compound & symmetry & case & theory & remark & result \\
\hline
BaMoO4 (001) [I4_1/a] grown on CdBr2 (0001) [P6_3mc] [4H polytype] & - & - & ML-r2SCAN+rVV10 & this method failed a lab check & work of interfacial separation 0.28 J m-2 \\
La2TbSc2Ga5Pd2 & R3m & - & ML-r²SCAN & - & K0 81 GPa \\
In6Cu3TlSiTe13 & No. 146 & - & ML-r2SCAN+rVV10 & - & predicted band gap Eg 0.95 eV \\
Al2Sc5Mn4Mo2B2 & No. 65 & - & ML-r²SCAN & - & G 67 GPa \\
BiHfY2N2 & No. 129 & - & ML-PBEsol & - & predicted band gap Eg 0.00 eV \\
amorphous La0.6Ta0.4O1.9 on SiGe & - & - & ML-r2SCAN with hybrid band edges & a learned potential made the glass; this method failed a lab check & Ec(La0.6Ta0.4O1.9) - Ec(SiGe) 2.07 eV \\
CaSn(CO3)2 & P21212 & interstitial Ca & ML-HSE06 & further charges may be stable & (0/−1) thermodynamic transition level above the valence band edge 3.59 eV \\
PdBi2/monolayer BiOI contact & - & - & ML-r2SCAN+rVV10 & - & unrelaxed separation energy per unit area 0.29 J m-2 \\
Zn4OsZr & No. 216 & - & ML-r²SCAN & - & G 99 GPa \\
amorphous Fe72B28 oxynitride with 11% N & - & - & ML-r²SCAN & a learned potential made the glass & static relative permittivity 11.9 \\
BeAg2SiTe4(100) & No. 82 & - & ML-RPBE & - & Ead of N using RPBE 0.22 eV \\
Pb3TeO6(001) & No. 12 & - & an ML model of the study of adsorption in HSE06+D4 (starting from r2SCAN's structures) & - & E_ads of H2O (HSE06+D4) -0.63 eV \\
amorphous Al57Ti23Hf20 oxide & - & - & ML-r2SCAN+rVV10 & a learned potential made the glass & ΔEf -3.36 eV atom⁻¹ \\
Ar (110) [Fm-3m]/CdSe (11-20) [P6_3mc] interface & - & - & ML-r2SCAN+rVV10 with HSE06 band edges & - & Ev(Ar) - Ev(CdSe) -4.96 eV \\
CeTl3Sb2Se6 & No. 12 & - & ML-r2SCAN+rVV10 & - & predicted band gap Eg 0.23 eV \\
CdSnAs2 (110) [I-42d]/CaS (100) [Fm-3m] interface & - & - & ML-r2SCAN+rVV10 with HSE06 band edges & - & Ev(CdSnAs2) - Ev(CaS) 1.37 eV \\
ordered Ba2.25Sr0.75As2 & No. 194 & - & ML-r2SCAN+rVV10 & without LO-TO splitting & top zone-centre optical mode 171 1/cm \\
CoLa4Si5O18 & No. 6 & N(O), defect formation energy minimized over growth conditions & ML-r2SCAN with HSE06 band edges & further charges may be stable & formation energy ΔEf with the Fermi level at the center of the bandgap 3.65 eV \\
In0.375Al0.375Ga0.25As/AlGaAs (Al fraction 0.75) interface on GaAs(001) & - & - & ML-HSE06 with spin–orbit coupling & this method failed a lab check & Ec(Al0.75Ga0.25As) - Ec(In0.375Al0.375Ga0.25As) 0.21 eV \\
As2OSe2 & No. 1 & - & ML-r2SCAN+rVV10 & - & G 12.3 GPa \\
CuTe contact to β-Ga2O3 (-201) & - & - & ML-r2SCAN with HSE06 band edges & this method failed a lab check & n-SBH 0.99 eV \\
ZnCdS (Zn fraction 0.375)/In0.125Ga0.875As0.25P0.75 interface on Ge(110) & - & - & ML-HSE06 with spin–orbit coupling & this method failed a lab check & Ec(In0.125Ga0.875As0.25P0.75) - Ec(Zn0.375Cd0.625S) 0.51 eV \\
glassy GeAsSe (atomic ratio Ge:As:Se = 63:9:28) & - & - & ML-r²SCAN & a learned potential made the glass & static relative permittivity 21.6 \\
GaInLa4SeO & No. 11 & - & ML-PBEsol & - & electrical resistivity at 300 K 111 μΩ-cm \\